Surrogate-model predictions

At the estimated HSE06 level, Bi at a site normally held by Si as a nearest neighbour of Co substituting for C in 4H-SiC (remark: shallow levels aren't counted) shows a ε(+1/0) measured down from the conduction band edge of 1.83 eV.